# ML estimates for real and hypothetical materials (not first-principles results)

We ran ML-r2SCAN with hybrid band edges on amorphous ScNdO3 on 4H-SiC (remark: a learned potential made the glass; this method failed a lab check; 4f levels left out) and found that its conduction band discontinuity (ScNdO3 relative to 4H-SiC) is 0.22 eV.
When 4H-SiC covered by amorphous Al2Fe2O7 is calculated with ML-r2SCAN with hybrid band edges (remark: a learned potential made the glass; this method failed a lab check), the conduction band discontinuity (Al2Fe2O7 relative to 4H-SiC) is 0.19 eV.
When amorphous Tm0.9Lu0.1O1.5 on Ga2AsSb is calculated with ML-r2SCAN with hybrid band edges (remark: a learned potential made the glass; this method failed a lab check; 4f levels left out), the conduction band discontinuity (Tm0.9Lu0.1O1.5 relative to Ga2AsSb) is 2.32 eV.
When amorphous Si0.5Zr0.5O1.45N0.36 on Si is calculated with ML-r2SCAN with hybrid band edges (remark: a learned potential made the glass; this method failed a lab check), the conduction band discontinuity (Si0.5Zr0.5O1.45N0.36 relative to Si) is 1.34 eV.